Rough figures, taken from calculations and perturbed at random

## monoclinic ZrO2, La substituting for Zr and La at a site normally held by Zr on neighbouring sites
approximate HSE06 results
remark: the host may rearrange around La_Zr–La_Zr(+2); the host may rearrange around La_Zr–La_Zr(0)
thermodynamic charge transition level (+2/0) from the valence band: 0.09 eV

## 4H-SiC, F_C substitutional defect with substitutional Si on the C site as its nearest neighbour
approximate HSE06 results
transition level above valence band (0/-1): 2.89 eV

## MgO (Fm-3m), nearest-neighbor pair of Ti on the Mg site and Li in place of one Mg atom
approximate HSE06 results
ε(0/-1) − E_V: 5.18 eV

## α-Al2O3, 1NN complex of a vacancy on the Al sublattice with Ga at a site normally held by Al
approximate HSE06 results
remark: Ga_Al–v_Al(+1) can rearrange into a lower defect; Ga_Al–v_Al can rearrange into a lower defect
ε(+1/0) above the valence band maximum: 0.86 eV

## wurtzite AlN, nearest-neighbour pair of the Li-on-Al substitution and the Mg-on-Al substitution
approximate HSE06 results
transition level above valence band (0/-1): 1.19 eV

## crystalline InGaZnO4, with Ga and Zn ordered in rows, Li on the Zn sublattice with Li substituting for Zn as its nearest neighbour
approximate HSE06 results
(-1/-2) level measured from the valence band maximum: 1.18 eV

## α-quartz SiO2, extra K atom between lattice sites in the first coordination shell of C on the Si sublattice
approximate HSE06 results
transition level for +2/+1 relative to the VBM: 0.77 eV

## wurtzite GaN, beryllium at a gallium site next to magnesium at a gallium site
approximate HSE06 results
transition level above valence band (-1/-2): 0.82 eV

## zinc-blende GaAs, S_As-Se_As pair
approximate HSE06 results
remark: the host may rearrange around S_As–Se_As(0)
transition level above valence band (+2/0): 0.84 eV

## zinc-blende SiGe (F-43m), P on the Ge site paired with P at a Ge site, an ordered alloy
approximate HSE06 results
remark: P_Ge–P_Ge(0) can rearrange into a lower defect; P_Ge–P_Ge can rearrange into a lower defect
transition level above valence band (+1/0): 1.12 eV

## monoclinic HfO2, Ba_Hf-La_Hf complex
approximate HSE06 results
remark: the host may rearrange around Ba_Hf–La_Hf(0); the host may rearrange around Ba_Hf–La_Hf(-1)
ε(0/-1) above the valence band maximum: 0.13 eV

## zinc-blende GaP (F-43m), nearest-neighbor pair of the Ga vacancy and Zn in place of one Ga atom
approximate HSE06 results
remark: Zn_Ga–v_Ga can rearrange into a lower defect
transition level for -3/-4 relative to the VBM: 1.5 eV

## Hf0.5Zr0.5O2 in hafnia's polar orthorhombic form, with Hf and Zr in alternate (001) planes, Al on Zr's site next to a vacancy of O
approximate HSE06 results
transition level above valence band (0/-1): 4.41 eV

## rhombohedral LaAlO3, N_O-Sr_La complex
approximate HSE06 results
ε(+3/+2) above the valence band maximum: 0.81 eV

## β-Si3N4, P_Si-O_i pair
approximate HSE06 results
ε(0/-1) above the valence band maximum: 1.34 eV

## Ge-I, first-neighbour pair formed by P substituting for Ge and one Sb atom in place of a host Ge atom
approximate HSE06 results
+2/0 thermodynamic level (from VBM): 0.36 eV

## HfSiO4 (I41/amd), F on O's site next to F on O's site
approximate HSE06 results
remark: F_O–F_O(0) has rearranged away from the named sites; the host may rearrange around F_O–F_O(0)
location of ε(+2/0) above the valence band edge: 4.25 eV

## hexagonal BN, Al_B-B_N complex
approximate HSE06 results
+2/+1 charge-state transition energy above the VBM: 0.77 eV

## C-type Y2O3, nearest-neighbor pair of Zr on the Y site and Ge on the Y site
approximate HSE06 results
transition level above valence band (0/-1): 4.7 eV

## litharge-type SnO, nearest-neighbor pair of a Sn vacancy and In substituting for Sn
approximate HSE06 results
ε(-1/-3) above the valence band maximum: 0.44 eV

## silicon, nearest-neighbour configuration of substitutional Pt on the Si site and In substituting for Si
approximate HSE06 results
location of ε(+1/0) above the valence band edge: 0.3 eV